Machine-learning estimates, not calculations

Crystal & System & Functional & Remark & Transition level above valence band (0/-1) [eV] \\
\hline
ferroelectric orthorhombic hafnium oxide & Lu substituting for Hf next to Ta substituting for Hf & ML-HSE06 & shallow levels aren't counted & 4.82 \\